Machine-learning estimates, not calculations

| Crystal | Space group | Case | Theory | Remark | Result |
|---|---|---|---|---|---|
| germanium | - | indium replacing a germanium atom paired with a zinc atom occupying a germanium site | ML-predicted HSE06 | shallow levels aren't counted | thermodynamic -1/-2 level above the valence band 0.33 eV |
| zinc-blende CdTe | - | Cu_Cd substitution next to interstitial O | ML-HSE06 | shallow levels aren't counted | energy of the 0/-1 transition above the valence band top 0.43 eV |
| θ-Al2O3 | - | nearest-neighbour configuration of the Si-on-Al substitution and the Si-on-Al substitution | ML-HSE06 | shallow levels aren't counted | thermodynamic +2/0 level above the valence band 5.46 eV |
| w-AlN | - | Y at a site normally held by Al and the P_N substitutional defect side by side | surrogate HSE06 | shallow levels aren't counted | thermodynamic charge transition level (+1/0) from the valence band 1.33 eV |
| 4H-SiC | P63mc | C on Si's site next to interstitial vanadium (V, which isn't a vacancy) | ML-estimated HSE | shallow levels aren't counted | transition level above valence band (+2/+1) 1.46 eV |
| diamond cubic Si | Fd-3m | F on Si's site next to Pd on Si's site | estimated HSE06 | shallow levels aren't counted | transition level above valence band (0/-1) 0.71 eV |
| rutile SnO2 | P42/mnm | complex of Si replacing a Sn atom and a vacant Sn site | ML-HSE06 | shallow levels aren't counted | E(-1/-3) − E_VBM 2.3 eV |
| C | Fd-3m | F on C's site next to interstitial C | estimated HSE06 | shallow levels aren't counted | ε(0/-1) above the valence band maximum 3.57 eV |
| beta-Si3N4 | - | Sb on Si's site next to interstitial Cr | ML-HSE06 | shallow levels aren't counted | transition level above valence band (0/-1) 4.01 eV |
| monoclinic Ga2O3 | - | one Zn atom in place of a host Ga atom and the Cu_i defect side by side | ML-HSE06 | shallow levels aren't counted | +2/+1 level relative to the VBM 0.34 eV |
| romarchite (SnO) | - | Ge_Sn-C_i complex | ML-estimated HSE06 | shallow levels aren't counted | thermodynamic +2/0 level above the valence band 0.49 eV |
| polar orthorhombic HfO2 | - | one W atom in place of a host Hf atom directly beside P substituting for O | ML-HSE06 | shallow levels aren't counted | +5/+3 level, VBM-referenced 1.95 eV |
| cubic In2O3 | - | complex of the C interstitial and a single As atom replacing O at nearest-neighbour separation | ML-predicted HSE06 | shallow levels aren't counted | +7/+3 level, VBM-referenced 0.54 eV |
| bixbyite Y2O3 | - | first-neighbour pair formed by the Fe-on-Y substitution and a single C atom replacing Y | ML-HSE06 | shallow levels aren't counted | thermodynamic charge transition level (+1/0) from the valence band 2.78 eV |
| bromellite (BeO) | - | Cu_Be-Cu_i pair | surrogate HSE06 | shallow levels aren't counted | thermodynamic +2/+1 level above the valence band 2.06 eV |
| HfZrO4 | Pc | Ga substituting for O beside a Ca atom occupying a Zr site, an ordered alloy | surrogate HSE06 | shallow levels aren't counted | E(-1/-2) − E_VBM 3.47 eV |